Estimates for ideal, clean interfaces

tetragonal tellurium dioxide (101) covered by olivine-type beryllium aluminate (010)
functional: ML-r2SCAN+rVV10
work of separation: 1.1 J m⁻²

trigonal lanthanum oxysulfide (0001) covered by orthorhombic calcium sulfate (100)
functional: ML-r2SCAN+rVV10
work of separation: 0.6 J m⁻²

ε-Ni3N(0001) covered by NaCl-type indium monotelluride (111)
functional: ML-r2SCAN+rVV10
work of separation: 2.1 J m⁻²

Pmc21 InGaN2(100) [wurtzite (11-20)] on Fd-3m MgAl2O4(100)
functional: ML-r2SCAN+rVV10
work of separation: 3.2 J m⁻²

zinc-blende silver iodide (111)B covered by cubic zirconium dodecaboride (111)
functional: ML-r2SCAN+rVV10
remark: this method failed a lab check: work of separation
work of separation: 0.9 J m⁻²

orthorhombic dinickel silicide (101) covered by rhombohedral nickel(II) sulfide (02-21)
functional: ML-r2SCAN+rVV10
work of separation: 2.2 J m⁻²

Fm-3m TbAs(100) on P6/mmm ThNi2(0001)
functional: ML-r2SCAN+rVV10
work of separation: 2.5 J m⁻²

F-43m ZnS(100) on Pnma TlAgTe(100)
functional: ML-r2SCAN+rVV10
work of separation: 0.7 J m⁻²

I4/mmm Bi2O2Se(112) on Cmcm InPO4(010)
functional: ML-r2SCAN+rVV10
work of separation: 1.3 J m⁻²

Pm-3m CuAu3(100) on P6/mmm YGa2(10-11)
functional: ML-r2SCAN+rVV10
work of separation: 2.8 J m⁻²

trigonal praseodymium(III) oxide (01-11) covered by face-centered cubic platinum(110)
functional: ML-r2SCAN+rVV10
remark: this method failed a lab check: work of separation
work of separation: 2 J m⁻²

B2 PrHg(100) covered by bcc cesium(100)
functional: ML-r2SCAN+rVV10
work of separation: 0.7 J m⁻²